| Compound | Symmetry | Method | Interband part of Im ε(ω) at a photon energy of 0.5 eV |
|---|---|---|---|
| rhombohedral Zr2AlGaIrPt | #160 | ML-r²SCAN | 42.2 |
| LaY2U4Ga13Pd | P4/mmm | ML-r²SCAN | 64 |
| monoclinic TiTa3N6 | #14 | ML-r²SCAN | 18.3 |
| trigonal La3Bi2S | #164 | ML-r2SCAN+rVV10 | 10.0 |
| monoclinic Ni2Cr2Se5 | #11 | ML-r2SCAN+rVV10 | 26.7 |
| monoclinic Eu2GaBr | #11 | ML-r2SCAN+rVV10 | 23.6 |
| tetragonal La4CaS5 | #87 | ML-r²SCAN | 20.6 |
| triclinic Rb4MgGe6Ir4Pt5 | #1 | ML-r²SCAN | 21.3 |
| Y3Ni4Sn2 | C2/m | ML-r²SCAN | 66 |
| monoclinic SrGa2Al3 | #12 | ML-r²SCAN | 71 |
| orthorhombic LuAlSn | #63 | ML-r²SCAN | 37.2 |
| tetragonal Ti2Rh2Ru | #127 | ML-r²SCAN | 72 |